- LaAgIn in P6̄2m, No. 189: ML-r2SCAN solar-weighted absorptance of an optically thick sample 41 %